Surrogate-model predictions

Calculations on R-3m HgIn(10-14) on Fm-3m Cu(110) with estimated r²SCAN+rVV10 yield an interfacial work of separation of 2.17 J/m^2.

With estimated r²SCAN+rVV10, we obtain for cubic InSb(100) grown on tetragonal FeF2(001) an interfacial work of separation of 0.9 J/m^2.

With estimated r²SCAN+rVV10, we obtain for tetragonal FeNi(001) grown on scheelite CaWO4(001) (remark: this method failed a lab check: work of separation) an interfacial work of separation of 1.63 J/m^2.

With estimated r²SCAN+rVV10, we obtain for trigonal SiTe2(10-10) grown on tetragonal Ti4O5(101) an interfacial work of separation of 2.28 J/m^2.

With estimated r²SCAN+rVV10, we obtain for cubic LaRu2(100) grown on cubic NaCl(110) (remark: this method failed a lab check: work of separation) an interfacial work of separation of 0.71 J/m^2.

Calculations on P-6m2 NbN(10-10) on Pnma PbCl2(001) with estimated r²SCAN+rVV10 (remark: this method failed a lab check: work of separation) yield an interfacial work of separation of 0.38 J/m^2.

With estimated r²SCAN+rVV10, we obtain for a film of Al(111) on RuB2(210) (remark: this method has passed no lab check, and failed one on pairs that react) an interfacial work of separation of 2.74 J/m^2.

Calculations on hexagonal Ho(10-11) grown on fcc Pt(111) with estimated r²SCAN+rVV10 yield an interfacial work of separation of 5 J/m^2.

With estimated r²SCAN+rVV10, we obtain for orthorhombic Cu3Sn(021) grown on hexagonal TaB2(10-11) an interfacial work of separation of 2.2 J/m^2.

Calculations on tetragonal CuAlSe2(101) grown on cubic KZnF3(110) with estimated r²SCAN+rVV10 yield an interfacial work of separation of 1.13 J/m^2.

With estimated r²SCAN+rVV10, we obtain for monoclinic MgWO4(010) grown on CaFe2O4-type SrY2O4(001) an interfacial work of separation of 1.23 J/m^2.

With estimated r²SCAN+rVV10, we obtain for P6/mmm NbB2(0001) on Fm-3m Mg2Sn(111) (remark: this method failed a lab check: work of separation) an interfacial work of separation of 2.21 J/m^2.

With estimated r²SCAN+rVV10, we obtain for AuCu3-type TmIn3(100) grown on tetragonal TiAlN2(001) [rock salt (100)] an interfacial work of separation of 1.73 J/m^2.

With estimated r²SCAN+rVV10, we obtain for cubic BaSnO3(100) grown on cubic InP(110) an interfacial work of separation of 1.07 J/m^2.

With estimated r²SCAN+rVV10, we obtain for P63/mcm Sc5Ge3(10-10) on I41/amd Sn(100) an interfacial work of separation of 2.09 J/m^2.

With estimated r²SCAN+rVV10, we obtain for C2/c BiO2(100) on Pnma GdGaO3(001) an interfacial work of separation of 1.22 J/m^2.

With estimated r²SCAN+rVV10, we obtain for a film of Pb(111) on MoC(10−11) (remark: this method has passed no lab check, and failed one on pairs that react) an interfacial work of separation of 1.84 J/m^2.

Calculations on Cu(111) on YPO4(100) (zircon structure) with estimated r²SCAN+rVV10 (remark: this method failed a lab check: a work of adhesion's change between two substrates) yield an interfacial work of separation of 0.76 J/m^2.

With estimated r²SCAN+rVV10, we obtain for hexagonal Hf(10-10) grown on enargite-type Cu3PSe4(110) (remark: this method failed a lab check: work of separation) an interfacial work of separation of 3.37 J/m^2.

With estimated r²SCAN+rVV10, we obtain for cubic PbSe(110) grown on monoclinic BaBiO3(010) an interfacial work of separation of 0.76 J/m^2.

With estimated r²SCAN+rVV10, we obtain for monoclinic MoO2(100) grown on cubic YZn(111) an interfacial work of separation of 2.42 J/m^2.

Calculations on C49 ZrSi2(021) grown on delafossite PtCoO2(11-20) with estimated r²SCAN+rVV10 yield an interfacial work of separation of 3.04 J/m^2.

With estimated r²SCAN+rVV10, we obtain for B2 TiTc(100) grown on hexagonal Sc5Ge3(10-10) an interfacial work of separation of 4.12 J/m^2.

Calculations on γ′-Cu3Al(100) grown on hexagonal PrBr3(10-10) with estimated r²SCAN+rVV10 (remark: this method failed a lab check: work of separation) yield an interfacial work of separation of 0.32 J/m^2.